## ordered Ba0.25Sr0.75ScO3 in No. 154
ML-r2SCAN, quasi-harmonic to first order results
mean linear thermal expansion at 300 K by r2SCAN: 10.6 10⁻⁶/K

## Hf2Pt2C3 in No. 12
ML-r2SCAN, quasi-harmonic to first order results
mean linear thermal expansion at 300 K by r2SCAN: 6.4 10⁻⁶/K

## BeAlBON2 in No. 160
ML-r2SCAN, quasi-harmonic to first order results
mean linear thermal expansion at 300 K by r2SCAN: 3.8 10⁻⁶/K

## MgMn12Cd3N4 in Pm-3m
ML-DFT-r2SCAN results
mean linear thermal expansion at 300 K: 12.0 ppm/K

## NbCr4Al in No. 216
ML-DFT-r2SCAN results
mean linear thermal expansion at 300 K: 6.0 ppm/K

## ordered Sn0.75Ge0.25Se in No. 160
ML-r2SCAN+rVV10, quasi-harmonic to first order results
mean linear thermal expansion at 300 K by r2SCAN: 13.1 10⁻⁶/K

## Al7CoNiRh5 in P2/m
ML-DFT-r2SCAN results
mean linear thermal expansion at 300 K: 9.0 ppm/K

## HgZn7S8 in F-43m
ML-r2SCAN+rVV10 results
mean linear thermal expansion at 300 K: 6.7 ppm/K

## La4GaSi3 in No. 2
ML-DFT-r2SCAN results
mean linear thermal expansion at 300 K: 10.6 ppm/K

## ScMgSb3 in No. 65
ML-r2SCAN, quasi-harmonic to first order results
mean linear thermal expansion at 300 K by r2SCAN: 16.3 10⁻⁶/K

## RaGd2O4 in Pnma
ML-r2SCAN, quasi-harmonic to first order results
mean linear thermal expansion at 300 K by r2SCAN: 10.1 10⁻⁶/K

## Ca4Ir7Ge6 in No. 229
ML-r2SCAN, quasi-harmonic to first order results
mean linear thermal expansion at 300 K by r2SCAN: 10.2 10⁻⁶/K

## ordered In0.75Al0.25Sb in No. 215
ML-r2SCAN+rVV10 results
mean linear thermal expansion at 300 K: 5.2 ppm/K

## MoAlO3 in No. 167
ML-r2SCAN, quasi-harmonic to first order results
mean linear thermal expansion at 300 K by r2SCAN: 4.4 10⁻⁶/K

## TeS7 in No. 14
ML-r2SCAN+rVV10 results
mean linear thermal expansion at 300 K: 23.6 ppm/K

## Al3PdN in No. 221
ML-r2SCAN, quasi-harmonic to first order results
mean linear thermal expansion at 300 K by r2SCAN: 9.6 10⁻⁶/K

## Y4C3 in No. 220
ML-DFT-r2SCAN results
mean linear thermal expansion at 300 K: 9.9 ppm/K

## KNi2Se3 in No. 166
ML-r2SCAN+rVV10, quasi-harmonic to first order results
mean linear thermal expansion at 300 K by r2SCAN: 14.8 10⁻⁶/K

## V2ZnO5F2 in No. 215
ML-DFT-r2SCAN results
mean linear thermal expansion at 300 K: 10.5 ppm/K

## TiGaAs in No. 129
ML-r2SCAN, quasi-harmonic to first order results
mean linear thermal expansion at 300 K by r2SCAN: 13.6 10⁻⁶/K

## silver vanadium trioxide in No. 148
ML-r2SCAN+rVV10, quasi-harmonic to first order results
mean linear thermal expansion at 300 K by r2SCAN: 12.0 10⁻⁶/K

## K3NbO4 in No. 46
ML-DFT-r2SCAN results
mean linear thermal expansion at 300 K: 21.4 ppm/K

## CoMg3 in No. 221
ML-DFT-r2SCAN results
mean linear thermal expansion at 300 K: 17.2 ppm/K

## FeAsO4 in I41md
ML-r2SCAN, quasi-harmonic to first order results
mean linear thermal expansion at 300 K by r2SCAN: 7.0 10⁻⁶/K